Output of a DFT surrogate for possibly hypothetical materials (not simulated directly):

a-Ge26S70Si4 was studied in an ML model of a learned potential, where its specific mass equals 2.21 g/cc.